The (01-15) surface of ScTi2Cu6 (R-3m) was studied in ML-r²SCAN, where its workfunction equals 3.94 eV.
Within ML-r²SCAN, the (010) face of AsLa₂Sn (Cmcm) is found to have a workfunction of 3.41 eV.